Machine-learning estimates, not calculations

Crystal & Method & Remark & Result \\
\hline
NbPd3(001) (I4/mmm) grown on LaCuOSe(102) (P4/nmm) & ML-estimated r2SCAN+rVV10 & this method failed a lab check: work of separation & work of interfacial separation 2.3 J m⁻² \\
SrSn(001) (Cmcm) grown on Ti2InN(0001) (P63/mmc) & ML-estimated r2SCAN+rVV10 & - & work of interfacial separation 2.1 J m⁻² \\
LaCd(100) (Pm-3m) grown on HfIr3(111) (Pm-3m) & ML-estimated r2SCAN+rVV10 & - & work of interfacial separation 3.5 J m⁻² \\
MgBr2(0001) (P-3m1) grown on BaF2(111) (Fm-3m) & ML-estimated r2SCAN+rVV10 & - & work of interfacial separation 0.2 J m⁻² \\
W(100) (Im-3m) grown on AgI(110) (F-43m) & ML-estimated r2SCAN+rVV10 & this method failed a lab check: work of separation & work of interfacial separation 1.8 J m⁻² \\
Nb3Sn(100) (Pm-3n) grown on NiSi3P4(100) (I-42m) & ML-estimated r2SCAN+rVV10 & this method failed a lab check: work of separation & work of interfacial separation 3.4 J m⁻² \\
ZrO2(−111) (baddeleyite type)–Mo(110) interface & ML-estimated r2SCAN+rVV10 & this method failed a lab check: a work of adhesion's change between two substrates & work of separation (WoS) 1.8 J m⁻² \\
CuAl2(211) (I4/mcm) grown on LiZn(100) (Fd-3m) & ML-estimated r2SCAN+rVV10 & - & work of interfacial separation 2 J m⁻² \\